Estimated by a model fitted to DFT

Compound	Space group	Case	Functional	Remark	Result
tungstenite (WS$_2$)	P6$_3$/mmc	substitutional C on the S site paired with substitutional Zn on the W site	estimated HSE	shallow levels aren't counted	(2−/3−) defect level above the top of the valence band 1.38 eV
diamond cubic Si	-	substitutional Pd dopant paired with a substitutional Pt dopant	surrogate HSE	shallow levels aren't counted	(2+/+) defect level above the top of the valence band 0.06 eV
CaF$_2$	Fm$\bar{3}$m	Ga diffusing interstitially, fluorite-type, charge state +3	ML-r²SCAN	-	migration barrier 1.89 eV
InGaZnO$_4$	P2/m	substitutional Ta on the Zn site paired with a Ga vacancy, an ordered alloy	ML-predicted HSE	-	E$_{bind}$ for Ta$_{\mathrm{Zn}}$[3+] + V$_{\mathrm{Ga}}$[−] → (Ta$_{\mathrm{Zn}}$-V$_{\mathrm{Ga}}$)[2+] (isolated defects minus complex) 1.92 eV